Estimated by a model fitted to DFT

the monoclinic CuAl (10-1)/orthorhombic BaCu2Se2 (001) interface was studied in ML-r2SCAN+rVV10 (remark: this method failed a lab check: work of separation), where its interfacial work of separation equals 2.35 J/m^2.

Within ML-r2SCAN+rVV10, the hexagonal VP (10-10)/scheelite-type CaZnF4 (101) interface (remark: this method failed a lab check: work of separation) is found to have an interfacial work of separation of 1.03 J/m^2.

Within ML-r2SCAN+rVV10, the trigonal AgScSe2 (0001)/orthorhombic BaZnOS (110) interface is found to have an interfacial work of separation of 1.13 J/m^2.

the cubic YMg (111)/delafossite PtCoO2 (01-12) interface was studied in ML-r2SCAN+rVV10, where its interfacial work of separation equals 3.16 J/m^2.

the tetragonal Mn3Ga (001)/orthorhombic CoGe2 (111) interface was studied in ML-r2SCAN+rVV10, where its interfacial work of separation equals 3.31 J/m^2.

R-3m KTbS2(0001) on I41/amd TbVO4(100) was studied in ML-r2SCAN+rVV10, where its interfacial work of separation equals 0.33 J/m^2.

Within ML-r2SCAN+rVV10, the cubic PtAl (100)/tetragonal CuInSe2 (110) interface (remark: this method failed a lab check: work of separation) is found to have an interfacial work of separation of 1.12 J/m^2.

the fcc Au (110)/D022 NbGa3 (001) interface was studied in ML-r2SCAN+rVV10, where its interfacial work of separation equals 2.51 J/m^2.

Within ML-r2SCAN+rVV10, Pt(001) on PbO(001) (litharge structure) (remark: this method failed a lab check: a work of adhesion's change between two substrates) is found to have an interfacial work of separation of 1.42 J/m^2.

Within ML-r2SCAN+rVV10, the cubic RhSi (111)/monoclinic Pd5B2 (100) interface is found to have an interfacial work of separation of 3.3 J/m^2.

the cubic TaC (100)/orthorhombic BaPd (010) interface was studied in ML-r2SCAN+rVV10, where its interfacial work of separation equals 1.12 J/m^2.

Within ML-r2SCAN+rVV10, the orthorhombic CrB (010)/fcc Rh (100) interface is found to have an interfacial work of separation of 5.47 J/m^2.

Within ML-r2SCAN+rVV10, P63/mmc Tb(0001) on Pm-3n W(111) is found to have an interfacial work of separation of 4.45 J/m^2.

Within ML-r2SCAN+rVV10, the trigonal Ti3O (10-10)/face-centered cubic Ag (111) interface is found to have an interfacial work of separation of 2.37 J/m^2.

Within ML-r2SCAN+rVV10, Ba (110)/rock salt-structured BaO (110) (remark: this method failed a lab check: a work of adhesion's change between two substrates) is found to have an interfacial work of separation of 0.87 J/m^2.

Within ML-r2SCAN+rVV10, the antifluorite Ir2P (100)/rhombohedral Ba3Nb2O8 (01-12) interface (remark: this method failed a lab check: work of separation) is found to have an interfacial work of separation of 0.96 J/m^2.

Im-3m Mo(100) on Pnma Ca2Si(100) was studied in ML-r2SCAN+rVV10 (remark: this method failed a lab check: work of separation), where its interfacial work of separation equals 2.48 J/m^2.

the orthorhombic Cu3Sn (001)/C15 NdMg2 (111) interface was studied in ML-r2SCAN+rVV10, where its interfacial work of separation equals 2.15 J/m^2.

Within ML-r2SCAN+rVV10, Fddd Ag2SO4(001) on P63mc InN(10-10) is found to have an interfacial work of separation of 1.27 J/m^2.

Pm-3m MgPd(110) on Fm-3m K2Se(110) was studied in ML-r2SCAN+rVV10 (remark: this method failed a lab check: work of separation), where its interfacial work of separation equals 0.74 J/m^2.

Within ML-r2SCAN+rVV10, the monoclinic TaSe3 (001)/cubic RbCaF3 (110) interface (remark: this method failed a lab check: work of separation) is found to have an interfacial work of separation of 0.35 J/m^2.

the cubic CaF2 (111)/cubic BAs (111)A interface was studied in ML-r2SCAN+rVV10, where its interfacial work of separation equals 0.32 J/m^2.

the ferroelectric orthorhombic ZrO2 (100)/spinel MgSc2S4 (100) interface was studied in ML-r2SCAN+rVV10, where its interfacial work of separation equals 1.53 J/m^2.

the L12 ThRh3 (110)/cubic BaO (100) interface was studied in ML-r2SCAN+rVV10 (remark: this method failed a lab check: work of separation), where its interfacial work of separation equals 1.69 J/m^2.